Every entry in this file is a machine-learned estimate of what the listed functional would return, not a calculated or measured result. Some random noise has been added.

Estimated interfacial work of separation (both surfaces relaxed, impurity retained by the one that binds it more strongly) for Ag(111) on C49-type TiSi₂(001) with 2.8e14 atoms/cm² of F where the two meet (remark: not checked against measurements) (ML-predicted r²SCAN): 1.0 J/m².
The short answer is that the ML-predicted r²SCAN interfacial work of separation for the Ag(111)/RuO₂(110) stack with 4.3 atoms/nm² of Si between the layers (remark: not checked against measurements) is 0.7 J/m².
For the Mo(110)/Ta₃N₅(110) junction incorporating 0.38 ML of Cl (remark: this method failed its lab check), we find the ML-predicted r2SCAN+rVV10 relaxed film-substrate work of separation to be 0.3 J/m².
Here the work of separation for the Ga(010)/Nb₂O₅(111) boundary decorated with C at a dose of 1.3e15 cm^-2 (remark: this method failed a lab check: a work of adhesion's change between two substrates) is given by ML-predicted r2SCAN+rVV10 as 0.6 J/m².
With exchange and correlation described by ML-predicted r²SCAN, the relaxed separation energy per unit area for Zr(0001) deposited over 5.1e14 atoms/cm² of N on Sc₂O₃(110) (remark: not checked against measurements) is about 2.2 J/m².
